Estimated by a model fitted to DFT

[surrogate HSE06] baddeleyite-type HfO2, Na_Hf-Zr_Hf complex: complex binding energy for total charge 0 = 0 eV
[ML-HSE06] monoclinic ZrO2 (P21/c), Mg on Zr's site next to interstitial vanadium (V, which isn't a vacancy): E_bind for neutral defects (energy released on pairing) = 6.18 eV
[ML-predicted DFT-HSE06] InGaZnO4 (P2/m), Ge on In's site next to interstitial vanadium (V, which isn't a vacancy), an ordered alloy: binding energy of the complex (neutral defects, energy released on pairing) = 0.32 eV